Surrogate-model predictions

Calculations on Al_i migration in zircon-type ZrSiO4 (charge state +1) with ML-r2SCAN yield a migration barrier of 1.27 eV.

Calculations on Re migration by the interstitial mechanism in BN (P63/mmc) (hexagonal, charge +1) with surrogate r2SCAN yield a migration barrier of 0.61 eV.

With ML-estimated r2SCAN, we obtain for W_i migration in bixbyite scandium sesquioxide (charge state +2) a migration barrier of 2.35 eV.

With ML-estimated r2SCAN, we obtain for Cr_i migration in fluorite-type calcium difluoride (charge state +2) a migration barrier of 2.06 eV.

Calculations on diffusion of the Zr_C-V_C complex in 3C-carborundum (charge state -2) with ML-estimated HSE06 yield a migration barrier of 5.36 eV.

Calculations on Mn_i migration in zinc-blende ZnTe (charge state 0) with estimated r2SCAN yield a migration barrier of 0.47 eV.

With surrogate r2SCAN, we obtain for diffusion of the Pd_Si-V_Si complex in C54 titanium disilicide a migration barrier of 1.16 eV.

With ML-predicted r2SCAN, we obtain for interstitial vanadium diffusion in monoclinic zirconium(IV) oxide (charge state +4) a migration barrier of 2.21 eV.

Calculations on O migration by the interstitial mechanism in SiGe (F-43m) (ordered zinc-blende, charge -2) with ML-HSE06 yield a migration barrier of 1.92 eV.

Calculations on Mn migration by the vacancy mechanism in GaAs (F-43m) (zinc-blende, on Ga's site, paired with a vacancy of Ga, charge +1) with surrogate HSE06 yield a migration barrier of 2.21 eV.

With estimated r2SCAN, we obtain for As migration by the vacancy mechanism in HfO2 (Pca21) (polar orthorhombic, on O's site, paired with a vacancy of O, charge -1) a migration barrier of 3.09 eV.

With ML-estimated r2SCAN, we obtain for Fe_i migration in rhombohedral lithium metatantalate (charge state +3) a migration barrier of 2.16 eV.